Surrogate-model predictions for materials that may not exist

amorphous Sb45Si14Se41; ML-r2SCAN+rVV10 (remark: a learned potential made the glass); E: 21 GPa
amorphous Ge29Si33Se33Te5; ML-r2SCAN+rVV10 (remark: a learned potential made the glass); E: 46 GPa
amorphous 35.1B2O3–33.8GeO2–31.1SiO2 (mol%); ML-r2SCAN+rVV10 (remark: a learned potential made the glass); E: 36 GPa
amorphous As35Ge11In4Nb50; ML-r2SCAN+rVV10 (remark: a learned potential made the glass); E: 111 GPa
amorphous Hf0.64Lu0.2Al0.16O0.728N0.728; ML-r2SCAN+rVV10 (remark: a learned potential made the glass); E: 154 GPa
amorphous Si0.8B0.2O1.429N0.314; ML-r2SCAN+rVV10 (remark: a learned potential made the glass); E: 78 GPa
amorphous Hf72Al22Mg6 (2.334 g/cm3); ML-r2SCAN+rVV10 (remark: a learned potential made the glass); E: 104 GPa
amorphous Ge4Se58S38; ML-r2SCAN+rVV10 (remark: a learned potential made the glass); E: 11 GPa
amorphous Si54Fe28Al18 oxynitride with 26% N; ML-r2SCAN+rVV10 (remark: a learned potential made the glass); E: 116 GPa
amorphous 37.9Sc2O3–35.9SiO2–26.2ZrO2 (mol%); ML-r2SCAN+rVV10 (remark: a learned potential made the glass); E: 116 GPa
amorphous 55La2O3–35.7HfO2–9.3TiO2 (mol%); ML-r2SCAN+rVV10 (remark: a learned potential made the glass); E: 91 GPa
amorphous 59.2ZrO2–27.5Al2O3–13.4Sc2O3 (mol%); ML-r2SCAN+rVV10 (remark: a learned potential made the glass); E: 143 GPa
amorphous Co60La21Al19; ML-r2SCAN (remark: a learned potential made the glass; the modulus is about 15% above a fully relaxed glass's); E: 74 GPa
amorphous 63SiO2–32.2B2O3–4.8P2O5 (mol%); ML-r2SCAN+rVV10 (remark: a learned potential made the glass); E: 41 GPa
amorphous Fe52Nb26Ta11Si11; ML-r2SCAN (remark: a learned potential made the glass; the modulus is about 15% above a fully relaxed glass's); E: 147 GPa
amorphous Cr64P23Ti8Ge5 oxide; ML-r2SCAN+rVV10 (remark: a learned potential made the glass); E: 51 GPa
amorphous Sb31Ge33Te36; ML-r2SCAN+rVV10 (remark: a learned potential made the glass); E: 31 GPa
amorphous Zr33Ni25P29B13; ML-r2SCAN (remark: a learned potential made the glass; the modulus is about 15% above a fully relaxed glass's); E: 147 GPa
amorphous 52.3ZrO2–34.1HfO2–13.6Al2O3 (mol%); ML-r2SCAN+rVV10 (remark: a learned potential made the glass); E: 145 GPa
amorphous 74MgO–26SnO2 (mol%); ML-r2SCAN+rVV10 (remark: a learned potential made the glass); E: 131 GPa
amorphous Si0.86Ca0.14O1.569N0.194; ML-r2SCAN+rVV10 (remark: a learned potential made the glass); E: 80 GPa
amorphous B0.66Si0.34O0.852N0.545; ML-r2SCAN+rVV10 (remark: a learned potential made the glass); E: 76 GPa
amorphous 41.3Al2O3–24Y2O3–34.7SrO (mol%); ML-r2SCAN+rVV10 (remark: a learned potential made the glass); E: 97 GPa
amorphous Al56Te44 oxide; ML-r2SCAN+rVV10 (remark: a learned potential made the glass); E: 77 GPa